Sc6Ga5Sn (Cmmm) by ML-r²SCAN -> dip reflectance 52.0 %
Pt4Si (Ccce) by ML-r²SCAN -> dip reflectance 51.6 %
Ca8Ti3Cu2Pt5 (C2/m) by ML-r²SCAN -> dip reflectance 38.0 %
BaGaY2 (Cmcm) by ML-r²SCAN -> dip reflectance 43.4 %
TiRuCuIn (F-43m) by ML-r²SCAN -> dip reflectance 47.1 %
CaLaGa (P63/mmc) by ML-r²SCAN -> dip reflectance 52.3 %
Mg6Al9Zn2Ag (Cm) by ML-r²SCAN -> dip reflectance 75.2 %
Sc4Ni3Zn (I-42m) by ML-r²SCAN -> dip reflectance 37.2 %